Output of a DFT surrogate for known or invented materials (not calculations)

Calculations on Zr2ZnRu2CuAl2 (space group P-4m2) with ML-DFT (r2SCAN) yield a log moment slope with log volume of 3.10.
Calculations on BaCo2V2O8 (space group R-3) with ML-r²SCAN+U yield a log moment slope with log volume of 0.03.
With ML-DFT (r2SCAN), we obtain for Zr₂CoCuAl₂ (space group P3m1) a log moment slope with log volume of 2.31.
Calculations on CaNiPtGa (space group I4̄m2) with ML-DFT (r2SCAN) yield a log moment slope with log volume of 4.40.
With ML-DFT (r2SCAN), we obtain for Sm₄Cr₄CoGe₁₁C₂ (space group P6̄m2) (remark: 4f moments left out) a log moment slope with log volume of 1.91.
With ML-r²SCAN+U, we obtain for Ca₂AlV₁₁O₂₂ (space group Amm2) a log moment slope with log volume of 0.25.
With ML-DFT (r2SCAN), we obtain for AlV₂Ni₂HgTe₈ (space group Pnma) a log moment slope with log volume of 0.58.
With ML-DFT (r2SCAN), we obtain for MnCoAs₂ (space group P3̄) a log moment slope with log volume of 1.11.
With ML-DFT (r2SCAN), we obtain for Hf4Sc9Ta2Mn12Nb3 (space group P3) a log moment slope with log volume of 1.19.
With ML-DFT (r2SCAN), we obtain for NaFeNSe (space group P4/nmm) a log moment slope with log volume of 0.38.
With ML-DFT (r2SCAN), we obtain for MgCoCrS₄ (space group Imma) a log moment slope with log volume of 0.45.
Calculations on La8FeCu2 (space group P6/mmm) with ML-DFT (r2SCAN) yield a log moment slope with log volume of 2.79.
With ML-DFT (r2SCAN), we obtain for Fe₃O (space group P3m1) a log moment slope with log volume of 0.42.
With ML-DFT (r2SCAN), we obtain for Y₂FeCoZn₄ (space group Amm2) a log moment slope with log volume of 0.78.
Calculations on ZnMnP2 (space group P21/c) with ML-DFT (r2SCAN) yield a log moment slope with log volume of 1.54.
With ML-r²SCAN+rVV10, we obtain for SrAgVSn3 (space group P21/m) a log moment slope with log volume of 0.75.
Calculations on Mn₂ZnPt (space group P4/mmm) with ML-DFT (r2SCAN) yield a log moment slope with log volume of 0.54.
With ML-DFT (r2SCAN), we obtain for CuCo2Se2 (space group I4/mmm) a log moment slope with log volume of 0.61.
Calculations on Ca₃NiIn₃Ge₂ (space group Cm) with ML-DFT (r2SCAN) yield a log moment slope with log volume of 2.55.
With ML-r²SCAN+U, we obtain for Mg2MoTeO6 (space group P1) a log moment slope with log volume of 0.20.
With ML-r²SCAN+rVV10, we obtain for C₆H₄Cl₂CuN₂Se (space group P2₁/m) a log moment slope with log volume of 0.06.
Calculations on MgFe₂Se₄ (space group Fd3̄m) with ML-r²SCAN+U yield a log moment slope with log volume of 0.34.
Calculations on BiNi2AlO6 (space group P-4) with ML-r²SCAN+U yield a log moment slope with log volume of 0.14.
With ML-DFT (r2SCAN), we obtain for Ba₂IrRh₂ (space group Cmce) a log moment slope with log volume of 3.24.